Read every value below as a machine-learned estimate of what the stated method would give, not as a calculation or measurement. Some random noise has been added.

For the Ir(111)/Ni$_2$B(101) (CuAl2 structure) interface with Si at 12.6 atoms per nm² (remark: this method has passed no lab check, and failed one on pairs that react), the film-substrate work of separation (including relaxation, with the impurity remaining on the surface where it is more stable) at the surrogate r²SCAN+rVV10 level of theory is about 4.5 J/m^2.
Within surrogate r²SCAN+rVV10, the relaxed interfacial work of separation for Mo(110) on NbB(010) (CrB structure) with F at 0.67 monolayer coverage where the two meet (remark: this method has passed no lab check, and failed one on pairs that react) comes to 1.3 J/m^2.
Evaluating the relaxed work of separation (cost per unit area of detaching the film, with the impurity on the more favourable face) for HfO$_2$(-111) (baddeleyite structure) coated with Rh(001), with 1.4e15 atoms/cm² of H at the boundary (remark: this method failed a lab check: a work of adhesion's change between two substrates) with surrogate r²SCAN+rVV10 gives about 0.84 J/m^2.
With surrogate r²SCAN+rVV10, the relaxed separation work for In(101) on HfN(001) (rock salt structure) with Cl at 0.58 monolayer coverage trapped beneath the film (remark: this method has passed no lab check, and failed one on pairs that react) is 0.6 J/m^2.
The surrogate r²SCAN+rVV10 number for the relaxed film-substrate work of separation of an overlayer of Pd(111) on KTaO$_3$(110) (cubic perovskite structure) with 8.9 atoms of F per square nanometre at the buried interface (remark: this method failed a lab check: a work of adhesion's change between two substrates) is 2.2 J/m^2.
System: Cr(110) deposited over Cl at 2.9 atoms per nm² on Na$_2$O(111) (antifluorite structure) (remark: this method failed a lab check: a work of adhesion's change between two substrates); functional: surrogate r²SCAN+rVV10; work of separation: about 0.49 J/m^2.
Our surrogate r2SCAN estimate of the relaxed work of separation for Au(111)/RuO$_2$(101) (rutile structure) with 4.1 atoms of Cl per square nanometre between film and substrate (remark: not checked against measurements) is 0.34 J/m^2.
In this work, the interfacial work of separation for Pt(001) in contact with RuO$_2$(100) (rutile structure) across an interface containing 9.6 atoms/nm² of O (remark: not checked against measurements) at the surrogate r2SCAN level is 1.44 J/m^2.
According to surrogate r²SCAN+rVV10, the work of adhesion (energy per area to part the interface into relaxed surfaces, leaving the impurity where the energy is lower) for the Ru(0001)/CaF$_2$(111) (fluorite structure) junction incorporating S at an areal density of 10.1 nm^-2 (remark: this method failed a lab check: a work of adhesion's change between two substrates) equals about 0.46 J/m^2.
[surrogate r²SCAN+rVV10] The work of separation (relaxed, with the impurity staying on whichever surface gives the lower energy) for NiAl(110) deposited over B at a dose of 6.2e14 cm^-2 on HfO$_2$(111) (baddeleyite structure) (remark: this method failed a lab check: a work of adhesion's change between two substrates) is 1.9 J/m^2.
With the surrogate r²SCAN+rVV10 functional, the film-substrate work of separation (including relaxation, with the impurity remaining on the surface where it is more stable) for the Al(001)/ReB$_2$(10-10) (rhenium diboride structure) boundary decorated with 10.8 Zr atoms per square nanometre (remark: this method has passed no lab check, and failed one on pairs that react) works out to 3.5 J/m^2.
Based on surrogate r²SCAN+rVV10, the relaxed interfacial work of separation for the Ta(110)/YTaO$_4$(010) (M′-fergusonite structure) stack with F at an areal density of 7.5 nm^-2 between the layers (remark: this method failed a lab check: a work of adhesion's change between two substrates) is estimated at 1.2 J/m^2.
Going by surrogate r2SCAN, the work of separation (relaxed separated slabs minus the joined interface, per unit area, with the impurity on its preferred side) for an overlayer of CuAu(101) on SiC(10-10) (4H structure) with H at a dose of 1.1e15 cm^-2 at the buried interface (remark: not checked against measurements) should be about 0.01 J/m^2.
